| formula | theory | remark | CBM of the second layer relative to the first layer [eV] |
|---|---|---|---|
| GaAsSb (68.75% Sb)/Al₀.₄₃₇₅Ga₀.₅₆₂₅As₀.₄₃₇₅Sb₀.₅₆₂₅ heterojunction, strained to GaAs (001) | ML-HSE06+SOC | this method failed a lab check | 0.1 |
| In0.1875Ga0.8125P/Ge0.96875Sn0.03125 on In0.4375Ga0.5625As(001) | ML-HSE06+SOC | this method failed a lab check | -0.4 |
| InGaAs (87.5% In)/In₀.₉₃₇₅Ga₀.₀₆₂₅As₀.₁₈₇₅P₀.₈₁₂₅ heterojunction, strained to InP (001) | ML-HSE06+SOC | this method failed a lab check | 0.4 |
| CdS₀.₃₇₅Se₀.₅₆₂₅Te₀.₀₆₂₅/ZnSeTe (62.5% Te) heterojunction, strained to ZnSe (001) | ML-HSE06+SOC | this method failed a lab check | 1.2 |
| In0.25Ga0.75As0.875Sb0.125/In0.3125Al0.25Ga0.4375As on In0.25Al0.75As(001) | ML-HSE06+SOC | this method failed a lab check | 0.2 |
| In0.8125Ga0.1875As/In0.1875Al0.6875Ga0.125Sb on GaSb(001) | ML-HSE06+SOC | this method failed a lab check | 1.4 |
| AlGaSb (18.75% Al)/InAlAs (6.25% In) heterojunction, strained to InAs₀.₂₅P₀.₇₅ (001) | ML-HSE06+SOC | this method failed a lab check | -0.3 |
| InAlAs (50% In)/Al₀.₃₇₅Ga₀.₆₂₅As₀.₃₇₅Sb₀.₆₂₅ heterojunction, strained to In₀.₃₇₅Al₀.₆₂₅As (001) | ML-HSE06+SOC | this method failed a lab check | 0.4 |
| SiGe (68.75% Ge)/In₀.₃₁₂₅Al₀.₅Ga₀.₁₈₇₅P heterojunction, strained to GaAs (001) | ML-HSE06+SOC | this method failed a lab check | 0.1 |
| AlP/ZnCdS (81.25% Zn) heterojunction, strained to Si (110) | ML-HSE06+SOC | this method failed a lab check | 0.0 |
| In0.1875Ga0.8125As0.5Sb0.5/Al0.625Ga0.375As0.5Sb0.5 on GaAs(001) | ML-HSE06+SOC | this method failed a lab check | 0.2 |
| GaAs0.25Sb0.75/Al0.875Ga0.125As on GaP(001) | ML-HSE06+SOC | this method failed a lab check | -0.1 |
| ZnCdSe (18.75% Zn)/AlGaAs (87.5% Al) heterojunction, strained to GaAs (001) | ML-HSE06+SOC | this method failed a lab check | 0.9 |
| GaAsSb (56.25% Sb)/AlGaAs (6.25% Al) heterojunction, strained to InP (110) | ML-HSE06+SOC | this method failed a lab check | -0.4 |
| AlP/In₀.₈₁₂₅Ga₀.₁₈₇₅As₀.₉₃₇₅P₀.₀₆₂₅ heterojunction, strained to In₀.₈₁₂₅Ga₀.₁₈₇₅P (001) | ML-HSE06+SOC | this method failed a lab check | -0.3 |
| SiGe (46.875% Ge)/SiGe (96.875% Ge) heterojunction, strained to ZnSe (110) | ML-HSE06+SOC | this method failed a lab check | 0.2 |
| InAsP (12.5% P)/InAsSb (50% Sb) heterojunction, strained to AlAs₀.₃₇₅Sb₀.₆₂₅ (001) | ML-HSE06+SOC | this method failed a lab check | 0.2 |
| In₀.₈₁₂₅Ga₀.₁₈₇₅As₀.₆₂₅P₀.₃₇₅/GaSb heterojunction, strained to In₀.₅Ga₀.₅Sb (001) | ML-HSE06+SOC | this method failed a lab check | 0.6 |
| In0.3125Ga0.6875As0.75P0.25/In0.0625Al0.3125Ga0.625P on GaAs(110) | ML-HSE06+SOC | this method failed a lab check | 0.3 |
| AlGaP (75% Al)/Zn₀.₃₁₂₅Mg₀.₆₈₇₅S₀.₈₇₅Te₀.₁₂₅ heterojunction, strained to GaP (001) | ML-HSE06+SOC | this method failed a lab check | 0.3 |
| Al₀.₁₂₅Ga₀.₈₇₅P₀.₆₂₅Sb₀.₃₇₅/InAlAs (87.5% In) heterojunction, strained to In₀.₁₂₅Al₀.₈₇₅Sb (001) | ML-HSE06+SOC | this method failed a lab check | -0.3 |
| SiGe (18.75% Ge)/SiGe (25% Ge) heterojunction, strained to Si₀.₅Ge₀.₅ (110) | ML-HSE06+SOC | this method failed a lab check | 0.0 |
| Zn0.5625Mg0.4375Te/GaAs0.9375Sb0.0625 on AlSb(110) | ML-HSE06+SOC | this method failed a lab check | -1.6 |
| InGaAs (50% In)/AlAsP (37.5% P) heterojunction, strained to GaAs (001) | ML-HSE06+SOC | this method failed a lab check | 0.3 |
| MgS/Si0.59375Ge0.40625 on GaAs(110) | ML-HSE06+SOC | this method failed a lab check | -0.6 |
| GaAs₀.₁₂₅P₀.₆₂₅Sb₀.₂₅/SiGe (43.75% Ge) heterojunction, strained to Si₀.₇₅Ge₀.₂₅ (001) | ML-HSE06+SOC | this method failed a lab check | -0.3 |
| Ge0.875Sn0.125/Si0.71875Ge0.1875Sn0.09375 on Si0.25Ge0.75(001) | ML-HSE06+SOC | this method failed a lab check | -0.3 |
| GaAs/SiGe (75% Ge) heterojunction, strained to Ge (001) | ML-HSE06+SOC | this method failed a lab check | 0.0 |
| GaAsSb (50% Sb)/In₀.₁₈₇₅Al₀.₀₆₂₅Ga₀.₇₅As heterojunction, strained to In₀.₂₅Al₀.₇₅As (001) | ML-HSE06+SOC | this method failed a lab check | -0.3 |
| SiGe (90.625% Ge)/GaAsP (75% P) heterojunction, strained to Si (001) | ML-HSE06+SOC | this method failed a lab check | 0.1 |
| In0.5625Ga0.4375As/Zn0.4375Cd0.5625S0.6875Te0.3125 on GaSb(001) | ML-HSE06+SOC | this method failed a lab check | 0.6 |
| In₀.₅₆₂₅Al₀.₄₃₇₅As₀.₂₅P₀.₇₅/Si₀.₀₉₃₇₅Ge₀.₈₇₅Sn₀.₀₃₁₂₅ heterojunction, strained to GaAs (110) | ML-HSE06+SOC | this method failed a lab check | -0.2 |